Estimated by a model fitted to DFT

{"compound": "zincite (ZnO)", "system": "Ta atom occupying a Zn lattice site paired with a Hf atom occupying a Zn lattice site (Ta(Zn)–Hf(Zn))", "method": "ML-predicted hybrid DFT (HSE06)", "binding energy of the complex (neutral defects, positive = bound) [eV]": -0.75}
{"compound": "beta-Si3N4", "system": "Zr atom occupying a Si lattice site paired with a Re atom occupying a Si lattice site (Zr(Si)–Re(Si))", "method": "estimated hybrid DFT (HSE06)", "binding energy of the complex (Re(Si) (q = -1) + Zr(Si) (q = 0) ⇌ (Re(Si)–Zr(Si)) (q = -1), positive = bound) [eV]": 0.8}
{"compound": "diamond cubic Si", "space_group": "Fd-3m", "system": "Co interstitial defect paired with Te on a lattice site (Co(i)–Te(Si))", "method": "ML-hybrid DFT (HSE06)", "binding energy of the complex (Fermi energy at the conduction band edge, positive = bound) [eV]": 0.45}
{"compound": "diamond (C)", "system": "vanadium interstitial defect paired with Ag on a lattice site", "method": "surrogate hybrid DFT (HSE06)", "binding energy of the complex (Fermi energy at the valence band edge, positive = bound) [eV]": 2.44}
{"compound": "4H-SiC", "space_group": "P63mc", "system": "Ti on C's site next to interstitial C", "method": "ML-hybrid DFT (HSE06)", "binding energy of the complex (Ti(C) (q = 0) + C(i) (q = 0) ⇌ (Ti(C)–C(i)) (q = 0), positive = bound) [eV]": 1.3}
{"compound": "cuprite Cu2O", "system": "Hf atom occupying a Cu lattice site paired with an Ag atom occupying a Cu lattice site (Hf(Cu)–Ag(Cu))", "method": "ML-hybrid DFT (HSE06)", "binding energy of the complex (Ag(Cu) (q = 0) + Hf(Cu) (q = -1) ⇌ (Ag(Cu)–Hf(Cu)) (q = -1), positive = bound) [eV]": 0.17}
{"compound": "monoclinic HfO2", "system": "Cu interstitial defect paired with a Mo atom occupying a Hf lattice site (Cu(i)–Mo(Hf))", "method": "ML-estimated hybrid DFT (HSE06)", "binding energy of the complex (Mo(Hf) (q = 0) + Cu(i) (q = +1) ⇌ (Mo(Hf)–Cu(i)) (q = +1), positive = bound) [eV]": 0.34}
{"compound": "low quartz (SiO2)", "system": "Cu interstitial defect paired with a Si-site vacancy (Cu(i)–V(Si))", "method": "ML-estimated hybrid DFT (HSE06)", "binding energy of the complex (Fermi energy at the valence band edge, positive = bound) [eV]": 1.34}